{"formula": "CaSe (calcium selenide)", "sg": "Fm-3m", "case": "temperature: 300", "xc": "ML-DFT (r2SCAN)", "isotopically pure average lattice thermal conductivity at 300 K (r2SCAN, BTE) [W/m·K]": 20.5}
{"formula": "TlPt2Se3", "sg": "P-3m1", "case": "at 300 K", "xc": "ML-DFT (r2SCAN)", "k_L (no isotope scattering) [W/m·K]": 2.62}
{"formula": "CeMn2CoAg2P2O12", "sg": "P-1", "case": "at 300 K", "xc": "ML-r²SCAN+U", "k_L (no isotope scattering) [W/m·K]": 1.34}
{"formula": "HAsTeO₆", "sg": "P-31c", "xc": "ML-DFT (r2SCAN)", "isotopically pure average lattice thermal conductivity at 300 K (r2SCAN, BTE) [W/m·K]": 13.4}
{"formula": "SrRuO₄", "sg": "Pbcm", "case": "evaluated at temperature T = 300 K", "xc": "ML-DFT (r2SCAN)", "k_L (no isotope scattering) [W/m·K]": 1.68}
{"formula": "K2S2O5", "sg": "R-3", "xc": "ML-DFT (r2SCAN)", "isotopically pure average lattice thermal conductivity at 300 K (r2SCAN, BTE) [W/m·K]": 0.75}
{"formula": "CuCaSbS", "sg": "R3m", "case": "evaluated at temperature T = 300 K", "xc": "ML-DFT (r2SCAN)", "k_L (no isotope scattering) [W/m·K]": 2.13}
{"formula": "SrBiO2Br", "sg": "Cmcm", "case": "at 300 K", "xc": "ML-DFT (r2SCAN)", "k_L (no isotope scattering) [W/m·K]": 3.3}
{"formula": "CuMg(TeO₄)₂", "sg": "P2₁/c", "case": "evaluated at temperature T = 300 K", "xc": "ML-DFT (r2SCAN)", "k_L (no isotope scattering) [W/m·K]": 11.4}
{"formula": "CrSbO₄ (chromium antimonate)", "sg": "Cmmm", "case": "evaluated at temperature T = 300 K", "xc": "ML-r²SCAN+U", "k_L (no isotope scattering) [W/m·K]": 58}
{"formula": "K₄Rb₂Ag₃Bi₂Sb", "sg": "R3", "case": "temperature: 300", "xc": "ML-r²SCAN+rVV10", "isotopically pure average lattice thermal conductivity at 300 K (r2SCAN, BTE) [W/m·K]": 0.44}
{"formula": "Cs₂Zn₃S₄", "sg": "Ibam", "case": "evaluated at temperature T = 300 K", "xc": "ML-r²SCAN+rVV10", "k_L (no isotope scattering) [W/m·K]": 1.76}